Estimated by a model fitted to DFT

When the (Cl_O + Nb_Al) complex in α-aluminium oxide [R-3c, no. 167] is calculated with ML-hybrid DFT (HSE06), the binding energy (positive if they attract) (Cl_O(+1) + Nb_Al(0) → Cl_O–Nb_Al(+1)) is 0.44 eV. We ran ML-hybrid DFT (HSE06) on the (O_Se + V_Zn) complex in zinc(II) selenide (ZnSe) and found that its binding energy (positive if they attract) (between neutral defects) is 0.49 eV.